Surrogate-model predictions

* BaWO4(001) [I41/a] with an Al(100) [Fm-3m] overlayer: surrogate r2SCAN+rVV10 (remark: this method failed a lab check: work of separation) work of separation 0.58 J/m²
* NdMg2(110) [Fd-3m] with a Ta2Se(001) [P4/nmm] overlayer: surrogate r2SCAN+rVV10 work of separation 1.11 J/m²
* AgLaOS(001) [P4/nmm] with a PbBrF(001) [P4/nmm] overlayer: surrogate r2SCAN+rVV10 work of separation 0.51 J/m²
* Pm-3m FeCo(110) on Pnnm OsP2(010): surrogate r2SCAN+rVV10 (remark: this method failed a lab check: work of separation) work of separation 3.68 J/m²